Read every value below as a machine-learned estimate of what the stated method would give, not as a calculation or measurement. Some random noise has been added.

Density functional theory with ML-HSE06 puts the incremental binding energy (separate cluster and interstitial minus the combined complex, all neutral) for the defect in silicon made by adding Hf at an interstitial site to a monovacancy with four Mg substituted in its first shell at 2.4 eV.
For reference, the ML-HSE06 neutral-pair binding energy (positive when the pair is more stable than its separate neutral parts) for Y on the Si sublattice as a nearest neighbour of Ba on a host lattice site in Si is 2.09 eV.
The ML-HSE06 data give the overall binding energy for the dopant-decorated vacancy As2ZnV in Ge (Fd-3m) (remark: all defects neutral) as 4.11 eV.
The table lists the ML-HSE06 total binding energy (energy released on assembling the neutral cluster from isolated neutral defects) for a monovacancy with one Be and two As substituted in its first shell in germanium as 3.8 eV.
For a defect pair in SiGe, ordered as zinc blende (the real alloy is random) with Ta on the Ge sublattice next to Cu on the Si sublattice, the ML-HSE06 pair dissociation energy (energy needed to split the neutral pair into isolated neutral defects) is 2.09 eV.
